Q: What does ML-HSE06 hybrid DFT give for a N-for-O substitution (N_O) in fresnoite (TiBa2Si2O8) (remark: further charges may be stable)?
A: The (0/-) charge transition level above the VBM is 2.05 eV.

Q: What does ML-r²SCAN+rVV10 give for InLaS3 (R3c)?
A: The bulk modulus B is 74 GPa.

Task: estimate the ML-r2SCAN meta-GGA result for the (010) surface of HfSi6 (Pmn21).
Answer: WF 4.68 eV

Task: estimate the ML-r2SCAN meta-GGA result for a (10-10) slab of Zr2NTe2 (P-3m1).
Answer: specific surface energy 0.43 J/m²

Task: estimate the ML-r2SCAN meta-GGA result for amorphous As81Y19 oxide (remark: a learned potential made the glass).
Answer: estimated E_gap (incl. tail states) 3.45 eV

Q: What does ML-r²SCAN+rVV10 give for AlNd3Cs4Te8 (Cc) (remark: 4f levels left out)?
A: The estimated energy band gap is 1.67 eV.

Q: What does ML-r2SCAN meta-GGA give for Ru and Pd on each other's sites in PdRu (Pm-3m) (charge: 0)?
A: The site-exchange energy for two neighboring atoms is 0.14 eV.

Q: What does ML-r2SCAN meta-GGA give for Ti2AgLaO6 (R32) (remark: without LO-TO splitting)?
A: The highest-frequency Γ mode without LO–TO splitting is 773 cm⁻¹.

Task: estimate the ML-r2SCAN meta-GGA result for SrLi6Ca3SnS8 (R-3).
Answer: enthalpy of formation -1.77 eV atom⁻¹

Q: What does ML-r2SCAN meta-GGA give for Ba3Ag on a-Al2O3 (remark: a learned potential made the glass)?
A: The work of separation W_sep without relaxation is 2.28 J/m².

Q: What does an ML model of a dielectric-dependent hybrid+SOC give for Sr0.5Pb0.5HfO3/Ba0.5Ca0.5Zr0.25Hf0.75O3 on BaSnO3(001) (remark: this method failed a lab check)?
A: The VBO (Sr0.5Pb0.5HfO3 − Ba0.5Ca0.5Zr0.25Hf0.75O3) is 1.17 eV.

Task: estimate the ML-r²SCAN+rVV10 with HSE06 band edges result for a Se vacancy (V_Se) in Cd3Zn3BeBa2Se9 (P2_1) (optimal growth conditions for forming the defect) (remark: further charges may be stable).
Answer: formation energy (E_F = E_g/2) 1.43 eV

Task: estimate the ML-r2SCAN meta-GGA result for a (111) slab of dicobalt arsenide (P-6).
Answer: specific surface energy 1.08 J/m²

Task: estimate the ML-r2SCAN meta-GGA result for niobium pentoxide (P2_12_12).
Answer: CBM effective mass 1.55 m_e

Q: What does ML-r²SCAN with HSE06 band edges give for Ti5Sn3 on O-terminated diamond(110) (remark: this method failed a lab check)?
A: The n-type Schottky barrier height is 3.05 eV.

Task: estimate the ML-r2SCAN meta-GGA result for CoGa on amorphous ZrO2 with 7 O/nm² between them (remark: a learned potential made the glass; this method failed a lab check).
Answer: effective gate work function φ_m,eff 4.70 eV

Task: estimate the ML-r²SCAN+rVV10 result for Pd(111) bonded to antifluorite-type Li2O(111) (remark: this method failed a lab check).
Answer: W_sep 0.83 J/m²

Task: estimate the ML-r2SCAN meta-GGA result for the (110) surface of MnS (F-43m) (from the bulk band edges).
Answer: valence band maximum below the vacuum level 6.12 eV

Task: estimate the ML model of a calculation of effective masses (r²SCAN on HSE06's structure, without spin-orbit coupling) result for Zn3Ca7O10 (Pmmn).
Answer: average hole effective mass 1.56 m_e

Q: What does ML-r²SCAN with HSE06 band edges give for a W-for-Nb substitution (W_Nb) in NbGaSr2O6 (I4/m) (remark: further charges may be stable)?
A: The (0/-) charge transition level above the VBM is 4.41 eV.

Q: What does ML-r²SCAN+rVV10 give for Bi4YCs5Te10 (C2/m)?
A: The CBM effective mass is 0.33 m_e.

Q: What does ML-r²SCAN+rVV10 with HSE06 band edges give for P-3m1 Pr2O2Se(0001) contacted by Pm-3m TmMg(100) (remark: this method failed a lab check; 4f levels left out)?
A: The n-type Schottky barrier height is 0.36 eV.

Task: estimate the ML-r²SCAN+rVV10 with HSE06 band edges result for F-43m CdS(110) contacted by Fm-3m Pt(100) (remark: this method failed a lab check).
Answer: n-type Schottky barrier height 0.15 eV

Q: What does ML-r²SCAN+rVV10 give for P4/mmm TiAl(101) on P-3m1 BaMg2P2(0001) (remark: this method failed a lab check)?
A: The W_sep is 1.39 J/m².